Machine-learning estimates, not calculations

compound; method; remark; work of interfacial separation [J m-2]
Sc₅Ge₃(0001) (P6₃/mcm) deposited on Na₂Se(111) (Fm3̄m); surrogate r²SCAN+rVV10; this method failed a lab check: work of separation; 1.1